Approximate values: calculated results with some random noise added.

Our approximate HSE06 estimate of the E<sub>bind</sub> (energy cost of separating the pair) for neutral defects for a N-for-S substitution adjacent to an O-for-S substitution in 2H-WS<sub>2</sub> (remark: N_S–O_S(0) has its parts in two layers) is about 0.16 eV.
Estimated E<sub>bind</sub> (energy cost of separating the pair) for neutral defects for the F self-interstitial adjacent to the F self-interstitial in cubic CaF<sub>2</sub> (Fm-3m, #225) (approximate HSE06): about 0.83 eV.
Approximate HSE06 E<sub>bind</sub> (energy cost of separating the pair) for neutral defects for a Mg-for-In substitution adjacent to a Zr-for-In substitution in c-In<sub>2</sub>O<sub>3</sub>: 2.12 eV.
System: a N-for-O substitution adjacent to a Ta-for-Sn substitution in rutile SnO<sub>2</sub> (P4<sub>2</sub>/mnm, #136); functional: approximate HSE06; E<sub>bind</sub> (energy cost of separating the pair) for neutral defects: 1.2 eV.
This section concerns an As-for-Si substitution adjacent to a F interstitial in zinc-blende SiGe (F-43m, #216, an ordered alloy) (remark: F_i can rearrange into a lower defect), whose E<sub>bind</sub> (energy cost of separating the pair) for neutral defects in approximate HSE06 is 1.6 eV.
The entry for Mg on Al's site next to a vacancy of Al in rhombohedral LaAlO3 (R-3c) (remark: the host may rearrange around Mg_Al–v_Al(0)) records the approximate HSE06 E<sub>bind</sub> (energy cost of separating the pair) for neutral defects as about 0.8 eV.
With approximate HSE06, the E<sub>bind</sub> (energy cost of separating the pair) for neutral defects for a W-for-Hf substitution adjacent to the O self-interstitial in monoclinic HfZrO<sub>4</sub> (Pc, #7, an ordered alloy) is 2.72 eV.
The E<sub>bind</sub> (energy cost of separating the pair) for neutral defects that approximate HSE06 assigns to P on N's site next to a vacancy of N in wurtzite GaN (P63mc) is 0.85 eV.
Q: What is the approximate HSE06 E<sub>bind</sub> (energy cost of separating the pair) for neutral defects for a La-for-Hf substitution adjacent to an Y-for-Hf substitution in hafnon (HfSiO<sub>4</sub>)? A: 0.45 eV.
We report the approximate HSE06 E<sub>bind</sub> (energy cost of separating the pair) for neutral defects for a F-for-O substitution adjacent to a H interstitial in quartz-type GeO<sub>2</sub> as 2.5 eV.
